Machine-learning estimates, not calculations

{"compound": "β-gallium(III) oxide", "space_group": "C2/m, no. 12", "system": "Li–Nb defect pair (Liᵢ–Nb_Ga)", "method": "surrogate HSE", "association energy (positive means attraction) for (Nb_Ga–Liᵢ)³⁺ formed from Nb_Ga²⁺ + Liᵢ⁺ [eV]": -0.66}
{"compound": "4H-silicon carbide", "system": "Cl–Cl defect pair (Cl_C–Cl_C)", "method": "surrogate HSE", "association energy (positive means attraction) for (Cl_C–Cl_C)⁴⁺ formed from Cl_C²⁺ + Cl_C²⁺ [eV]": -0.75}
{"compound": "HfO₂ (hafnia)", "space_group": "Pca2₁, no. 29", "system": "K–N defect pair (Kᵢ–N_O)", "method": "ML-estimated HSE", "association energy (positive means attraction) for neutral defects [eV]": 4.16}
{"compound": "monoclinic zirconium dioxide", "space_group": "P2₁/c, no. 14", "system": "Ga–Be defect pair (Ga_O–Be_Zr)", "method": "estimated HSE", "association energy (positive means attraction) for neutral defects [eV]": 5.9}
{"compound": "corundum (aluminum oxide)", "system": "Cu–Al defect pair (Cuᵢ–Alᵢ)", "method": "surrogate HSE", "association energy (positive means attraction) for (Alᵢ–Cuᵢ)⁰ formed from Alᵢ⁺ + Cuᵢ⁻ [eV]": 2.1}
{"compound": "wurtzite gallium(III) nitride", "system": "I–Al defect pair (I_N–Al_Ga)", "method": "ML-predicted HSE", "association energy (positive means attraction) for (Al_Ga–I_N)⁰ formed from Al_Ga⁰ + I_N⁰ [eV]": 0.24}
{"compound": "zinc-blende GaAs", "space_group": "F-43m", "system": "Sc on Ga's site next to interstitial Ni", "method": "estimated HSE", "association energy (positive means attraction) for (Sc_Ga–Niᵢ)²⁺ formed from Sc_Ga⁰ + Niᵢ²⁺ [eV]": 0.14}
{"compound": "wurtzite zinc(II) oxide", "system": "Ni–Te defect pair (Niᵢ–Te_O)", "method": "estimated HSE", "association energy (positive means attraction) for (Te_O–Niᵢ)⁺ formed from Te_O⁰ + Niᵢ⁺ [eV]": 0.29}